Learned estimates of DFT results for real and hypothetical materials (not calculations)

tetragonal AlInP2(100) [zincblende (110)] on a cuprite Cu2O(110) substrate; ML-r²SCAN+rVV10 with HSE06 band edges; valence offset (film less substrate): 0.05 eV
LiTaN2 [I-42d]; ML-DFT-r2SCAN; estimated band gap: 2.87 eV
Fe3Mo3SiP2(11-20) surface [P-62m]; ML-DFT-r2SCAN; surface energy: 2.23 J/m2
monolayer Bi2Se3 on NbN(100); ML-r²SCAN+rVV10 with HSE06 band edges (remark: this method failed a lab check); electron barrier: -0.86 eV